Rough figures, taken from calculations and perturbed at random

When substitutional boron on the silicon site adjacent to interstitial hydrogen in sinoite (Si2N2O) is calculated with approximate HSE06 (remark: B_Si–H_i(-2) is lower with its parts further apart), the binding energy for B_Si^{1-} + H_i^{1-} ⇌ (B_Si–H_i)^{2-} (isolated defects minus complex) is -0.75 eV.
We ran approximate HSE06 on substitutional nitrogen on the oxygen site adjacent to a vacant oxygen site in monoclinic HfO2 (P21/c, #14) and found that its binding energy for N_O^{1-} + Va_O^{2+} ⇌ (N_O–Va_O)^{1+} (isolated defects minus complex) is 0.65 eV.
When Ti on Si's site next to interstitial H in β-Si3N4 (P63/m) is calculated with approximate HSE06 (remark: some electrons of Ti_Si–H_i(-3) may be the host's own), the binding energy for Ti_Si^{2-} + H_i^{1-} ⇌ (Ti_Si–H_i)^{3-} (isolated defects minus complex) is -0.71 eV.
When substitutional carbon on the oxygen site adjacent to substitutional sulfur on the oxygen site in alpha-quartz SiO2 (P3221, #154) is calculated with approximate HSE06, the binding energy for neutral defects (isolated defects minus complex) is 0.89 eV.
When Cd on Ga's site next to S on P's site in zinc-blende GaP (F-43m) is calculated with approximate HSE06, the binding energy for neutral defects (isolated defects minus complex) is 3.34 eV.
When substitutional sodium on the magnesium site adjacent to substitutional sodium on the magnesium site in MgO is calculated with approximate HSE06, the binding energy for Na_Mg^{1-} + Na_Mg^{1-} ⇌ (Na_Mg–Na_Mg)^{2-} (isolated defects minus complex) is -0.32 eV.
When C on O's site next to Ga on Al's site in alpha-Al2O3 (R-3c) is calculated with approximate HSE06, the binding energy for C_O^{2-} + Ga_Al^{0} ⇌ (C_O–Ga_Al)^{2-} (isolated defects minus complex) is 1.03 eV.
When a vacant zinc site adjacent to interstitial hydrogen in InGaZnO4 (P2/m, #10) (ordered alloy structure) is calculated with approximate HSE06 (remark: the host may rearrange around v_Zn–H_i(+1); the host may rearrange around v_Zn(0)), the binding energy for Va_Zn^{0} + H_i^{1+} ⇌ (Va_Zn–H_i)^{1+} (isolated defects minus complex) is 1.34 eV.